ML-r2SCAN predicts that cubic Sc₁₆Mg₆Si₇ (space group Fm3̄m, no. 225) (remark: without LO-TO splitting) has a highest optical phonon frequency at Γ of 350 cm⁻¹.
ML-DD-RSH-CAM gives the V_{F} defect in rhombohedral UAg₂F₈ (space group R3, no. 146) (remark: further charges may be stable) a (+/0) charge transition level above the VBM of 2.50 eV.
ML-r2SCAN predicts that triclinic Cu₃₁Sn₁₅TcSi₁₆S (space group P1, no. 1) has a bulk modulus B of 102 GPa.
ML-r2SCAN+rVV10 with HSE06 band edges predicts that the N_{S} defect in monoclinic Ba₂P₂S₆ (space group P2₁/c, no. 14) (remark: further charges may be stable) has a (0/−) charge transition level above the VBM of 1.33 eV.
ML-r2SCAN+rVV10 with HSE06 band edges predicts that the HfIr₃ (110) [Pm3̄m]/BaO (100) [Fm3̄m] interface, coincidence cell 2 (remark: this method failed a lab check) has a Schottky barrier height for electrons of 0.48 eV.
an ML model of a dielectric-dependent hybrid+SOC gives Ba0.5Ca0.5Hf0.25Ti0.75O3/CaTiO3 on BaSnO3(001) (remark: this method failed a lab check) a band offset VBM(Ba₀.₅Ca₀.₅Hf₀.₂₅Ti₀.₇₅O₃) − VBM(CaTiO₃) of -0.10 eV.
ML-r2SCAN gives the (120) face of tetragonal TeSeO₄ (space group P4₂/m, no. 84) a VBM depth below vacuum of 7.17 eV.
ML-r2SCAN and r2SCAN+rVV10 predicts that rhombohedral TbNaS₂ (space group R3̄m, no. 166) has a static relative permittivity of 12.6.
ML-r2SCAN+rVV10 predicts that melt-quenched amorphous Ga₁₉La₄₅Se₃₆ (remark: a learned potential made the glass) has a density of 5.99 g/cm^3.
ML-r2SCAN predicts that the (114) face of tetragonal Zr₅Mg₃Hf₃N₁₁ (space group I4/mmm, no. 139) has a surface energy γ of 1.58 J m-2.
ML-r2SCAN gives tetragonal K₂GeCu₃Ga₄ (space group P4̄m2, no. 115) a formation enthalpy of -0.10 eV/atom.
ML-r2SCAN gives Au and Sn on each other's sites in PdAu2Sn2 (space group P4/nmm) (charge: 0) an antisite pair formation energy (nearby sites) of 0.63 eV.
ML-r2SCAN gives tetragonal Zn₃Pd₄La₂P (space group P4̄m2, no. 115) a rigidity modulus of 20.9 GPa.
ML-r2SCAN with HSE06's shift predicts that melt-quenched amorphous Ge₄₉Se₃₅Te₁₆ (remark: a learned potential made the glass; this method failed a lab check) has an estimated Tauc bandgap Eg of 0.63 eV.
ML-r2SCAN+rVV10 predicts that melt-quenched amorphous Hf₀.₈₁Si₀.₁₂Al₀.₀₇OxNy (N/(N+O) = 0.5) (remark: a learned potential made the glass) has a formation energy per atom of -2.57 eV/atom.
ML-r2SCAN predicts that an isolated Sc solute atom in Ni has an E_sol relative to the pure solute element of -0.78 eV.